| crystal | space group | functional | lowest plasmon energy [eV] |
|---|---|---|---|
| Ca2Rh2Bi | Cmmm | ML-r2SCAN+rVV10 | 11 |
| scandium tin silicide (Sc3Sn2Si3) | Cmcm | ML-r2SCAN | 16 |
| TiNb6 intermetallic | R-3m | ML-r2SCAN | 10 |
| HfTi5NiIr18Ru3 | P-1 | ML-r2SCAN | 14 |
| Zr2Sc4ZnIn intermetallic | P-4m2 | ML-r2SCAN | 14 |
| Cr4Ru3In intermetallic | Pmmm | ML-r2SCAN | 14 |
| InTiRh4Al2 | P4/mmm | ML-r2SCAN | 17 |
| LaIr3Al5 intermetallic | Pnma | ML-r2SCAN | 17 |
| CeOs2P2 | P4/nmm | ML-r2SCAN | 20 |
| ZnIn2GaSn2 intermetallic | Ibam | ML-r2SCAN | 12 |
| lanthanum rhodium iron silicide (LaRh4Fe2Si) | Cmmm | ML-r2SCAN | 14 |
| HfCoAuSn2 | P4/nmm | ML-r2SCAN | 14 |
| nickel cobalt selenide (Ni5CoSe8) | F-43m | ML-r2SCAN | 20 |
| Ca3Mg7Cu2 intermetallic | C2 | ML-r2SCAN | 10 |
| Sc2Ni2In intermetallic | P4/mbm | ML-r2SCAN | 13 |
| Ca3Si8Ru8Cl | I4/mmm | ML-r2SCAN | 19 |
| La3Y9Zn20Pt4 intermetallic | P-62m | ML-r2SCAN | 13 |
| Co4Si | I4/m | ML-r2SCAN | 19 |
| La3SbTe2 | P-3m1 | ML-r2SCAN+rVV10 | 4 |
| V7Cu | I4/mmm | ML-r2SCAN | 12 |
| calcium cobalt ruthenium silicide (CaCoRuSi2) | C2/m | ML-r2SCAN | 18 |
| NiPd14Au intermetallic | Cm | ML-r2SCAN | 8 |
| Hf3AlTa4 intermetallic | Pmmm | ML-r2SCAN | 20 |
| Lu3Ru2Zn intermetallic | P4/mmm | ML-r2SCAN | 13 |